Properties predicted by machine learning.

crystal, space group, theory, estimated band gap [eV]
IrW2O8, P2/c, an ML model of an optimally tuned hybrid with spin-orbit coupling, 1.3